Learned estimates of DFT results for possibly hypothetical materials (not simulated directly)

Calculations on one niobium and one vanadium atom with their lattice sites swapped in NbV2O4 (niobium vanadium oxide) in Fd-3m, #227 (charge: 0) with ML-r2SCAN+U yield an energy cost of swapping two nearby atoms of 1.48 eV.
Calculations on As and Ge on each other's sites in GeAs2 in Pa-3 (charge: 0) with ML-r2SCAN meta-GGA yield an energy cost of swapping two nearby atoms of 0.70 eV.
With ML-r2SCAN meta-GGA, we obtain for Cr and Sb on each other's sites in Cr11Si24Sb in F222 (charge: 0) an energy cost of swapping two nearby atoms of 1.92 eV.
Calculations on one tungsten and one vanadium atom with their lattice sites swapped in W-V-Mn compound WVMn in Cmcm, #63 (charge: 0) with ML-r2SCAN meta-GGA yield an energy cost of swapping two nearby atoms of 0.13 eV.
With ML-r2SCAN meta-GGA, we obtain for the (Cu_Ge + Ge_Cu) defect complex in YCu2Ge (yttrium copper germanide) in Pcca, #54 (charge: 0) an energy cost of swapping two nearby atoms of 1.05 eV.
With ML-r2SCAN meta-GGA, we obtain for the (In_Fe + Fe_In) defect complex in Fe-Ni-In compound FeNi9In2 in P4/mmm, #123 (charge: 0) an energy cost of swapping two nearby atoms of 0.01 eV.
Calculations on La and Sn on each other's sites in La12SnO20 in I23 (charge: 0) with ML-r2SCAN meta-GGA yield an energy cost of swapping two nearby atoms of 1.72 eV.
With ML-r2SCAN+U, we obtain for the (Ni_Ti + Ti_Ni) defect complex in double perovskite La2NiTiO6 (charge: 0) an energy cost of swapping two nearby atoms of 0.62 eV.